{"compound": "Mo2CoBe2 (001) surface", "space_group": "Immm, #71", "method": "ML-r²SCAN", "electron work function [eV]": 4.4}
{"compound": "Ta2WC2", "space_group": "Pnma, #62", "method": "ML-r²SCAN", "heat of formation [eV/atom]": -0.5}
{"compound": "amorphous Ba0.79Hf0.14Ti0.07Ox", "method": "ML-r2SCAN+rVV10", "remark": "a learned potential made the glass", "E [GPa]": 45}
{"compound": "amorphous Sb0.4P0.29Al0.16Ge0.15", "method": "ML-r2SCAN+rVV10", "remark": "a learned potential made the glass", "mass per unit volume [g/cm³]": 4.8}
{"compound": "ZnInScSe3S", "space_group": "P21, #4", "method": "ML-r2SCAN+rVV10", "effective mass (holes) [mₑ]": 0.8}
{"compound": "Cs2NaTi3F12 (10-11) surface", "space_group": "R-3m, #166", "system": "from the bulk band edges", "method": "ML-HSE", "ionization potential (IP) [eV]": 4.8}
{"compound": "In0.1875Al0.125Ga0.6875As/AlAs on Ge(110)", "method": "ML-HSE06+SOC", "remark": "this method failed a lab check", "band offset VBM(In0.1875Al0.125Ga0.6875As) − VBM(AlAs) [eV]": 0.6}
{"compound": "amorphous W45Hf28Si27 oxide", "method": "ML-r²SCAN", "remark": "a learned potential made the glass", "ε(0)": 9}
{"compound": "Pb2Cu2CoO2S2 (101) surface", "space_group": "I4/mmm, #139", "system": "from the bulk band edges", "method": "ML-HSE", "ionization potential (IP) [eV]": 4.9}
{"compound": "Al5Pt4Ga", "space_group": "I41/acd, #142", "method": "ML-r²SCAN", "Drude plasma frequency [eV]": 4.8}
{"compound": "ScPd2Ga on a Si(110) substrate", "method": "ML-r²SCAN", "interface energy E_int [J/m2]": 0.4}
{"compound": "Ag5BiSe4", "space_group": "Immm", "system": "(100) surface", "method": "ML-r²SCAN", "ionization potential (IP) [eV]": 5.0}
{"compound": "Tl4PbBi3", "space_group": "I4/mcm, #140", "method": "ML-r²SCAN", "heat of formation [eV/atom]": 0.0}
{"compound": "YCuAlP", "space_group": "P-42m, #111", "method": "ML-r²SCAN", "ρ(300 K) [μΩ·cm]": 22}
{"compound": "BaHBr(001) (P4/nmm)/MoO3(100) (Pnma) interface", "method": "ML-r2SCAN+rVV10", "remark": "this method failed a lab check", "work per unit area to separate the interface into two free surfaces [J/m2]": 0.2}
{"compound": "YSc2Ga3Cu16", "space_group": "I4/m, #87", "method": "ML-r²SCAN", "modulus of rigidity [GPa]": 44}
{"compound": "RuTi2Nb4Mo (11-23) surface", "space_group": "R-3m, #166", "method": "ML-r²SCAN", "electron work function [eV]": 3.8}
{"compound": "NaW3O4(PO4)3", "space_group": "P-1, #2", "method": "ML-r2SCAN+U", "electron band mass [mₑ]": 3}
{"compound": "monolayer PbI2 on ZrSiSe", "method": "ML-r2SCAN+rVV10", "unrelaxed work of separation W_sep [J/m2]": 0.2}
{"compound": "InxGa1−xAs (x = 0.4375)/Zn0.1875Mg0.8125S0.625Te0.375 grown on InP(110)", "method": "ML-HSE06+SOC", "remark": "this method failed a lab check", "band offset VBM(In0.4375Ga0.5625As) − VBM(Zn0.1875Mg0.8125S0.625Te0.375) [eV]": 1.0}
{"compound": "La2YB3O9", "space_group": "C2/c, #15", "method": "ML-HSE", "predicted bandgap [eV]": 6.8}
{"compound": "TiC on a Si(001) substrate, with Ga segregated at the interface", "method": "ML-r²SCAN", "interface energy E_int [J/m2]": 1.0}
{"compound": "Y6ZnSe5", "space_group": "C2/m, #12", "method": "ML-r²SCAN", "bulk modulus K [GPa]": 74}
{"compound": "ScCe2YSe4", "space_group": "P2/m", "method": "ML-r2SCAN+rVV10", "modulus of rigidity [GPa]": 39}